Learned estimates of DFT results for real and hypothetical materials (not calculations):

1. TiTa3N6 (C2/m): ML-HSE06 hybrid DFT estimated electronic band gap 0.00 eV
2. Ca7In3N2 (I4/mmm): ML-HSE06 hybrid DFT estimated electronic band gap 0.00 eV
3. SrSn4SeS4 (I4/m): ML-G0W0 with spin-orbit coupling estimated electronic band gap 1.00 eV
4. BaRu4PbO8 (P222_1): ML-HSE06 hybrid DFT estimated electronic band gap 0.89 eV